Estimates, from a fitted model

Columns: ML-estimated average volume per atom [Å³]; ML-estimated Debye temperature [K]; ML-estimated bulk modulus B [GPa]
LiZrF₅ 12.8, 386, 42
Ni₄Ru 11.5, 443, 220
YbSc₆CuAsO₁₀ 12.4, 498, 160
SbCo3O6 10.6, 486, 180
Cs0.12Rb1.88PdC2 27, 188, 31
Co₂SnS₄N₄ 17.7, 320, 42
BaCaAs₂H₂O₈ 13.1, 370, 59
Sr₃.₅Ba₁.₅Zr₃H₂₂ 11.7, 377, 45
BaCo₂As₀.₉V₁.₁O₈ (R3̄) 12.8, 374, 64
Tb4.9La0.1Br8 31, 175, 26
AgCu₂Se₂ 18.9, 196, 66
P₃Co₂H₅C₅N₂O₁₂ 12.3, 350, 27
HfB4Rh2 10.1, 489, 250
Nd₃In₄Sb₄ 28, 198, 55
Ba₂Yb₂B₄O₁₁ 12.6, 369, 80
Rb₃Ta₃(BO₆)₂ 13.5, 405, 150
Rb₃EuV₂Se₈ 31, 142, 19
NiSeS₄ 20, 263, 29
Rb₂Ga₄Cl₃ 28, 202, 23
CaSc₂H₁₀O₉ 9.0, 495, 49
H₄Ge₆SeCl₂O₂ 19.1, 213, 19
Mn₃InO 13.8, 322, 90
Rb₀.₄K₀.₆Bi₂ 36, 121, 29
K₂SnH₆S₆ 19.3, 214, 13